ML estimates for known or invented materials (not calculations).

formula  space group  system  theory  result
In5Au2Os8Al5  I4/m  (210) surface  ML-r2SCAN meta-GGA  vacuum work function 4.64 eV
YNb₃O₉  P2₁/m, monoclinic  -  ML-MS2  estimated band gap E_g 2.90 eV